# Machine-learning estimates for possibly hypothetical materials

ML-r2SCAN gives a (113)-oriented surface of niobium nitride Nb2N3 [Fddd, #70] a γ_surf of 1.15 J/m^2.

ML-r2SCAN gives a (001)-oriented surface of palladium selenide Pd3Se2 [C2/c, #15] a γ_surf of 0.59 J/m^2.

ML-r2SCAN predicts that a (0001)-oriented surface of intermetallic Hf3Co8Zn [R3m, #160] has a γ_surf of 2.22 J/m^2.

ML-r2SCAN gives a (133)-oriented surface of intermetallic Ca2Mg3Ga4 [Cmce, #64] a γ_surf of 0.83 J/m^2.

ML-r2SCAN+rVV10 gives the (010) surface of KGd6ScAl6AsO17 [P1] a γ_surf of 1.44 J/m^2.

ML-r2SCAN predicts that a (20-1)-oriented surface of silver telluride Ag3Te2 [P2_1/m, #11] has a γ_surf of 0.22 J/m^2.

ML-r2SCAN+rVV10 gives a (130)-oriented surface of Ba2Ra2Zn3H4O8 [Ima2, #46] a γ_surf of 0.80 J/m^2.

ML-r2SCAN gives a (100)-oriented surface of intermetallic V2U [Pnma, #62] a γ_surf of 2.29 J/m^2.

ML-r2SCAN predicts that the (13-1) surface of TlSc11Al12N24 [Pm] has a γ_surf of 1.76 J/m^2.

ML-r2SCAN+rVV10 gives a (331)-oriented surface of La6Be2In3Ir3Pt4 [Fm-3m, #225] a γ_surf of 1.25 J/m^2.

ML-r2SCAN predicts that a (311)-oriented surface of lanthanum palladium oxide La2Pd2O7 [Fd-3m, #227] has a γ_surf of 1.37 J/m^2.

ML-r2SCAN predicts that a (110)-oriented surface of beryllium aluminum boride Be5Al3B4 [P-43m, #215] has a γ_surf of 1.59 J/m^2.

ML-r2SCAN gives a (101)-oriented surface of chromium zinc tin arsenide CrZnSn2As4 [I-42m, #121] a γ_surf of 0.53 J/m^2.

ML-r2SCAN gives a (11-21)-oriented surface of Ta2Ga3AsSe2 [P-62m, #189] a γ_surf of 0.71 J/m^2.

ML-r2SCAN predicts that the (11-21) surface of NaGa7Hf2N10 [P3m1] has a γ_surf of 1.72 J/m^2.

ML-r2SCAN predicts that a (11-1)-oriented surface of titanium niobium carbide Ti2Nb3C [C2/m, #12] has a γ_surf of 2.31 J/m^2.

ML-r2SCAN gives a (103)-oriented surface of La12V2IrPt6O9 [I4/mmm, #139] a γ_surf of 0.97 J/m^2.

ML-r2SCAN+rVV10 predicts that a (100)-oriented surface of MnGe2Se4 [C2/m, #12] has a γ_surf of 0.20 J/m^2.

ML-r2SCAN+rVV10 gives a (102)-oriented surface of Ag2HgSnSeS3 [P4mm, #99] a γ_surf of 0.42 J/m^2.

ML-r2SCAN+D4 predicts that a (110)-oriented surface of hafnium indium telluride Hf3In4Te12 [P4_122, #91] has a γ_surf of 0.30 J/m^2.

ML-r2SCAN gives a (211)-oriented surface of rubidium gallium tin nitride RbGaSn2N4 [I-4, #82] a γ_surf of 1.16 J/m^2.

ML-r2SCAN gives a (110)-oriented surface of C8H8INO4S [P-1, #2] a γ_surf of 0.07 J/m^2.

ML-r2SCAN gives the (11-1) surface of Zr7Sn4N12 [C2/m] a γ_surf of 0.92 J/m^2.

ML-r2SCAN+rVV10 predicts that a (311)-oriented surface of BaSBr [Cmce, #64] has a γ_surf of 0.41 J/m^2.